Neural-network predictions for possibly hypothetical materials

Q: What does ML-r2SCAN give for hexagonal magnesium gold silver antimonide Mg3Au2AgSb3 (space group P-62m)?
A: The width of hyperbolic range is 0.00 eV.